Machine-learning estimates for known or invented materials (not simulated directly):

Ca2O6TaTi in C2/m, no. 12 / ML-r2SCAN+U and HSE06 / εs: 28.9